ML-r²SCAN+rVV10 gives K2BaCdP2 [Pmc21] a net magnetization of 0.000 μ_B/atom.